A fitted model's guesses for materials that may not exist (not first-principles results).

When Al2CaSiO3N2 (No. 19) is calculated with ML-DFT (r2SCAN), the rigidity modulus is 79 GPa.
When Co2WTa (No. 123) is calculated with ML-DFT (r2SCAN), the rigidity modulus is 101 GPa.